At the ML-r²SCAN level, TaRh5Al4 (P4/mmm) shows an unscreened plasma energy (minimum over polarisation directions) of 4.58 eV.
At the ML-r2SCAN+rVV10 level, RbAmTe2 (R-3m) shows a phonon cutoff frequency of 141 1/cm.